Machine-learning estimates, not calculations

I41md NbP(103) on P-3m1 SnS2(0001) by ML-r²SCAN+rVV10 (remark: this method failed a lab check: work of separation) => work of separation 0.33 J/m²
C2/m Pt3Si(110) on P-3m1 SnS2(0001) by ML-r²SCAN+rVV10 (remark: this method failed a lab check: work of separation) => work of separation 0.92 J/m²
tantalum(110) in contact with diamond-type carbon(001) by ML-r²SCAN+rVV10 (remark: this method failed its lab check) => work of separation 4.45 J/m²
LaZn(110) [Pm3̄m]/gallium nitride (110) [F4̄3m] by ML-r²SCAN+rVV10 (remark: this method failed a lab check: work of separation) => work of separation 2.21 J/m²